ML-r²SCAN gives Sc<sub>3</sub>VGe<sub>2</sub>O<sub>3</sub> (P-6m2) a reflectance at a wavelength of 550 nm of 44.7 %.
ML-r²SCAN predicts that FeAl8 (I4/mmm) has a reflectance at a wavelength of 550 nm of 74.0 %.